# A fitted model's guesses for real and hypothetical materials (not simulated directly)

When the La<sub>4</sub>Pt<sub>3</sub>Si (110) surface [Pmm2, no. 25] is calculated with ML-r2SCAN+rVV10, the surface energy per unit area is 1.13 J/m².

When the Nb<sub>3</sub>Mo<sub>3</sub>GaAu (11-23) surface [R3, no. 146] is calculated with ML-r2SCAN+rVV10, the surface energy per unit area is 2.78 J/m².

We ran ML-r2SCAN+rVV10 on the (101) surface of RaFe2(PO4)2 [P-1] and found that its surface energy per unit area is 0.70 J/m².

When the ThRu<sub>4</sub>As<sub>10</sub>P<sub>2</sub> (131) surface [C2/m, no. 12] is calculated with ML-r2SCAN+rVV10, the surface energy per unit area is 1.52 J/m².